# A fitted model's guesses for materials that may not exist (not first-principles results)

formula & space group & case & functional & remark & result \\
\hline
Y$_8$In$_2$Bi$_2$Mo$_3$C$_6$ & No. 63 & - & ML-DFT (r2SCAN) & - & elastic shear modulus 55 GPa \\
GdSeBr & Pmmn & - & ML-r2SCAN+rVV10 & without LO-TO splitting & highest-frequency Γ mode without LO–TO splitting 205 1/cm \\
SrBi$_2$O$_6$ & No. 5 & - & ML-DFT (r2SCAN) & - & enthalpy of formation -1.45 eV atom⁻¹ \\
Lu3Ni on amorphous ZrO2 with 4.5 O/nm² between them & - & - & ML-DFT (r2SCAN) & a learned potential made the glass; this method failed a lab check & EWF 3.48 eV \\
amorphous N25Si71H4 at 2.043 g/cm³ & - & - & ML-r2SCAN+rVV10 & a learned potential made the glass & formation energy E$_f$ -0.15 eV atom⁻¹ \\
LiSc5Ag3Pd3 & P4/mmm & - & ML-DFT (r2SCAN) & - & bulk elastic modulus 93 GPa \\
Ta$_3$Ir$_4$Al$_2$Sb$_3$ & No. 215 & - & ML-DFT (r2SCAN) & - & r2SCAN-calculated ε$_{inf}$ 17.2 \\
Ca$_4$As$_2$O(101)/GaGeTe(0001) & - & - & ML-r2SCAN+rVV10 with HSE06 band edges & - & VBO (Ca$_4$As$_2$O − GaGeTe) 0.38 eV \\
SrAlO(BO$_3$) & No. 37 & point defect Li$_{\mathrm{Sr}}$ & ML-hybrid DFT (HSE06) & further charges may be stable & (0/−1) charge transition level above the VBM 1.11 eV \\
Im-3m Ra(110) on P3221 SiO2(10-10) & - & - & ML-r2SCAN+rVV10 with HSE06 band edges & this method failed a lab check & Schottky barrier to the conduction band 2.26 eV \\
pyrochlore lanthanum zirconate & - & point defect Mg$_{\mathrm{La}}$ & ML-DD-RSH-CAM & further charges may be stable & (+1/0) charge transition level above the VBM 1.48 eV \\
Y$_5$Zn$_2$Te$_2$ & No. 63 & - & ML-r2SCAN+rVV10 & - & elastic shear modulus 34.8 GPa \\
amorphous As$_{46}$Ge$_{13}$Se$_{33}$S$_8$ & - & - & ML-r2SCAN+D3 & a learned potential made the glass & energy of formation -0.02 eV atom⁻¹ \\
Mo$_6$GaGe & No. 187 & (0001) facet & ML-DFT (r2SCAN) & - & surface formation energy 2.37 J/m^2 \\
Gd$_3$LuSc$_4$B$_8$O$_{24}$ & No. 14 & - & ML-DFT (r2SCAN) & - & r2SCAN-calculated ε$_{inf}$ 3.55 \\
CdCo on amorphous HfO2 & - & - & ML-DFT (r2SCAN) & a learned potential made the glass & unrelaxed W$_{ad}$ 0.54 J/m^2 \\
K$_3$TlCo$_2$Br$_3$Cl$_3$ & No. 63 & - & ML-hybrid DFT (HSE06) & - & estimated bandgap energy 3.48 eV \\
P-6m2 WC(10-10) on Fm-3m BaTe(100) & - & - & ML-r2SCAN+rVV10 & this method failed a lab check & W$_{sep}$ 0.92 J/m^2 \\
PtSnO$_4$ & No. 109 & - & ML-DFT (r2SCAN) & - & valence-band hole effective mass 2.58 m_e \\
NaLiZrSc2S6 & P-1 & - & ML-r2SCAN and HSE06 & - & high-frequency dielectric constant 5.79 \\
KMnLiBr$_4$ & No. 11 & - & ML-r2SCAN+U+rVV10 & - & valence-band hole effective mass 2.15 m_e \\
PrNdSb & No. 139 & (103) facet & ML-DFT (r2SCAN) & - & electron work function 3.12 eV \\
Cs$_2$Rb$_2$SrZrF$_{10}$ & No. 129 & - & ML-DFT (r2SCAN) & - & average electron effective mass 1.08 m_e \\
Sc$_2$CuGa & No. 123 & - & ML-DFT (r2SCAN) & - & unscreened plasma frequency 4.00 eV \\
Na(110) on SnO2(101) (rutile structure) & - & - & ML-r2SCAN+rVV10 with HSE06 band edges & - & Schottky barrier to the conduction band -0.51 eV \\
BaIrB & No. 129 & - & ML-r2SCAN+rVV10 & - & enthalpy of formation -0.50 eV atom⁻¹ \\
Pr(OH)$_2$Br & No. 64 & - & ML-HSE06, on the structure from r2SCANh & - & high-frequency dielectric constant (HSE06) 3.38 \\
Ti(0001)/Mg$_2$Si(111) contact & - & - & ML-r2SCAN+rVV10 with HSE06 band edges & this method failed a lab check & Schottky barrier to the conduction band -0.11 eV \\
Fd-3m Mg2GeO4(110) on C2/m GaTe(20-1) & - & - & ML-r2SCAN+rVV10 & this method failed a lab check & W$_{sep}$ 0.39 J/m^2 \\
ErYO$_2$(SO$_4$) & No. 9 & - & ML-r2SCAN+rVV10 & 4f levels left out & estimated bandgap energy 5.55 eV \\
Zn$_5$BiTe$_4$AsSe$_4$ & No. 2 & 300 K & ML-DFT (r2SCAN) & - & k$_L$ (no isotope scattering) 1.38 W/(m·K) \\
GaAg$_4$SnTe$_2$Mo & No. 65 & - & ML-r2SCAN+rVV10 & - & enthalpy of formation 0.02 eV atom⁻¹ \\